{"formula": "Ca5Si3 contact to 4H-SiC(000-1)", "xc": "ML-r2SCAN with HSE06 band edges", "remark": "this method failed a lab check", "Schottky barrier to the conduction band [eV]": 2.42}
{"formula": "monoclinic Sn5Re2O14", "sg": "#14", "xc": "ML-r²SCAN", "bulk modulus K [GPa]": 209}
{"formula": "tetragonal PdIn2CS2", "sg": "#119", "xc": "ML-r²SCAN", "ΔEf [eV per atom]": -0.28}
{"formula": "amorphous SnO2-doped SiO2 (22 mol% SnO2)", "xc": "ML-r2SCAN+rVV10", "remark": "a learned potential made the glass", "mass density ρm [g/cm3]": 3.02}
{"formula": "monoclinic Sr5Pd2Bi5", "sg": "#12", "xc": "ML-r²SCAN", "predicted VBM–CBM gap [eV]": 0.00}
{"formula": "trigonal LaSc4Se4S2", "sg": "#143", "xc": "ML-r²SCAN", "predicted VBM–CBM gap [eV]": 0.00}
{"formula": "cubic Ni2Sn3O8", "sg": "#212", "xc": "ML-G0W0 with spin-orbit coupling", "predicted VBM–CBM gap [eV]": 3.04}
{"formula": "tetragonal MgInGaTe4", "sg": "#82", "case": "temperature: 300", "xc": "ML-r²SCAN", "lattice contribution to the thermal conductivity at 300 K (directional average, single isotope per element, r2SCAN + BTE) [W/m-K]": 3.6}
{"formula": "monoclinic Rb2PaF7", "sg": "#15", "xc": "ML-r²SCAN", "effective hole mass [m_e]": 19.0}
{"formula": "TiIrZn", "sg": "P63/mmc", "case": "(10-10) surface", "xc": "ML-r²SCAN", "surface formation energy [J/m²]": 1.86}
{"formula": "Sr3Sc2F12", "sg": "P-62m", "xc": "ML-HSE", "optical dielectric constant": 2.34}
{"formula": "tetragonal NiAl5", "sg": "#140", "xc": "ML-r²SCAN", "bulk modulus K [GPa]": 107}
{"formula": "rhombohedral Ta5V2", "sg": "#166", "case": "(11-20) surface", "xc": "ML-r2SCAN+rVV10", "surface formation energy [J/m²]": 2.74}
{"formula": "BaCa3Ti4O12", "sg": "I4mm", "xc": "ML-HSE", "predicted VBM–CBM gap [eV]": 3.54}
{"formula": "Sc", "sg": "Fm-3m", "case": "dilute Ag solute", "xc": "ML-r²SCAN", "ΔH_sol (elemental solute reference) [eV]": -0.21}
{"formula": "monoclinic Ti3CO3", "sg": "#12", "case": "(11-1) surface", "xc": "ML-r2SCAN+rVV10", "surface formation energy [J/m²]": 1.48}
{"formula": "Ca6MnBi2", "sg": "P-62m", "case": "(11-20) surface", "xc": "an ML model of the study of adsorption in HSE06 (starting from r2SCAN's structures)", "E_ads of CO (HSE06) [eV]": -1.52}
{"formula": "KSrCdBr5", "sg": "C2/c", "xc": "ML-r2SCAN+rVV10", "ΔEf [eV per atom]": -1.74}
{"formula": "BeO(11-20) (P63mc)/K2PdCl4(001) (P4/mmm) stack", "xc": "ML-r2SCAN+rVV10", "remark": "this method failed a lab check", "ideal work of separation [J/m²]": 0.18}
{"formula": "hexagonal MgZr2N3", "sg": "#193", "case": "(21-31) surface", "xc": "ML-LDA", "work function φ [eV]": 3.53}
{"formula": "monoclinic MnGe2Se4", "sg": "#11", "case": "(001) surface", "xc": "ML-r2SCAN+rVV10", "ionization potential [eV]": 5.15}
{"formula": "monoclinic AcAlMoO6", "sg": "#9", "xc": "ML-HSEsol", "ΔEf [eV per atom]": -2.85}
{"formula": "Cmcm ZrSi2(021) on I-4 ZnGa2S4(100)", "xc": "ML-r2SCAN+rVV10", "remark": "this method failed a lab check", "ideal work of separation [J/m²]": 0.95}
{"formula": "amorphous Ge38Se51Zn11", "xc": "ML-r2SCAN+D3", "remark": "a learned potential made the glass", "formation energy per atom [eV per atom]": -0.26}
{"formula": "SiO2/HfO2 (amorphous, oxide dipole layer with Lu/In = 50/50)", "xc": "ML-r²SCAN", "remark": "a learned potential made the glass; this method failed a lab check; the HfO2 is largely crystalline", "threshold voltage shift [V]": -0.173}
{"formula": "tetragonal Ba8Bi4O3", "sg": "#139", "case": "(001) surface", "xc": "ML-r2SCAN+rVV10", "work function φ [eV]": 3.27}
{"formula": "tetragonal ScTaAl2", "sg": "#123", "xc": "ML-r²SCAN", "predicted VBM–CBM gap [eV]": 0.00}
{"formula": "amorphous Y71B23Ge6 oxide", "xc": "ML-r2SCAN with HSE06's shift", "remark": "a learned potential made the glass; this method failed a lab check", "predicted Tauc optical gap [eV]": 5.56}
{"formula": "CaSc2O4", "sg": "P-6", "case": "interstitial O", "xc": "ML-HSE", "remark": "further charges may be stable", "ε(1+/0) − Ev [eV]": 0.66}
{"formula": "hexagonal Ca(SH)Br", "sg": "#186", "xc": "ML-r2SCAN+rVV10", "ΔEf [eV per atom]": -1.53}
{"formula": "Ge/SiGe (Ge fraction 0.59375) heterostructure on a (001) Si0.5Ge0.5 substrate", "xc": "ML-HSE06+SOC", "remark": "this method failed a lab check", "VBM of Ge relative to Si0.40625Ge0.59375 [eV]": 0.43}
{"formula": "EuIn", "sg": "P4/mmm", "xc": "ML-r²SCAN", "bulk modulus K [GPa]": 37.8}